- PbPt–ZrO2 interface: ML-r²SCAN (remark: a learned potential made the glass; this method failed a lab check) EWF 4.25 eV
- largely disordered PtTi–HfO2 interface: ML-r²SCAN (remark: a learned potential made the glass; this method failed a lab check) EWF 3.86 eV
- MgAl on amorphous HfSiO4: ML-r²SCAN (remark: a learned potential made the glass; this method failed a lab check) EWF 3.70 eV
- IrSc–Al2O3 interface: ML-r²SCAN (remark: a learned potential made the glass; this method failed a lab check) EWF 3.63 eV
- CaPt on amorphous HfSiO4: ML-r²SCAN (remark: a learned potential made the glass; this method failed a lab check) EWF 3.72 eV
- crystalline Nb3HfC4–HfO2 interface: ML-r²SCAN (remark: a learned potential made the glass; this method failed a lab check) EWF 4.11 eV
- crystalline Cr3Be–Al2O3 interface, with 4.5 O/nm² at the interface: ML-r²SCAN (remark: a learned potential made the glass; this method failed a lab check) EWF 4.56 eV
- crystalline Ta3ZrC4–HfO2 interface: ML-r²SCAN (remark: a learned potential made the glass; this method failed a lab check) EWF 3.89 eV
- Pd3In–ZrO2 interface: ML-r²SCAN (remark: a learned potential made the glass; this method failed a lab check) EWF 4.54 eV
- crystalline LuAlN2 on amorphous Al2O3 with 7 O/nm² between them: ML-r²SCAN (remark: a learned potential made the glass; this method failed a lab check) EWF 4.49 eV
- crystalline Ni3NbN4–Al2O3 interface: ML-r²SCAN (remark: a learned potential made the glass; this method failed a lab check) EWF 4.17 eV
- crystalline Ta3MoN4–HfO2 interface: ML-r²SCAN (remark: a learned potential made the glass; this method failed a lab check) EWF 4.76 eV
- Mn3Ca–ZrO2 interface: ML-r²SCAN (remark: a learned potential made the glass; this method failed a lab check) EWF 3.52 eV
- Ni3Ir–ZrO2 interface: ML-r²SCAN (remark: a learned potential made the glass; this method failed a lab check) EWF 4.46 eV
- crystalline MoTi on amorphous Al2O3 with 7 O/nm² between them: ML-r²SCAN (remark: a learned potential made the glass; this method failed a lab check) EWF 4.19 eV
- Ca3Ir–SiO2 interface: ML-r²SCAN (remark: a learned potential made the glass; this method failed a lab check) EWF 2.98 eV
- Co3Sc–HfSiO4 interface: ML-r²SCAN (remark: a learned potential made the glass; this method failed a lab check) EWF 3.91 eV
- BiMo–HfO2 interface: ML-r²SCAN (remark: a learned potential made the glass; this method failed a lab check) EWF 4.24 eV
- crystalline Co on amorphous HfO2 with 7 O/nm² between them: ML-r²SCAN (remark: a learned potential made the glass; this method failed a lab check) EWF 5.51 eV
- crystalline PtTa–HfO2 interface: ML-r²SCAN (remark: a learned potential made the glass; this method failed a lab check) EWF 4.20 eV
- Hf3Cu on amorphous Al2O3 with 7 O/nm² between them: ML-r²SCAN (remark: a learned potential made the glass; this method failed a lab check) EWF 3.57 eV
- crystalline Ru3Zr–Al2O3 interface: ML-r²SCAN (remark: a learned potential made the glass; this method failed a lab check) EWF 4.26 eV
- crystalline Mn3WC4–ZrO2 interface, with 4.5 O/nm² at the interface: ML-r²SCAN (remark: a learned potential made the glass; this method failed a lab check) EWF 4.21 eV
- crystalline TaTc–Al2O3 interface, with 7 O/nm² at the interface: ML-r²SCAN (remark: a learned potential made the glass; this method failed a lab check) EWF 4.59 eV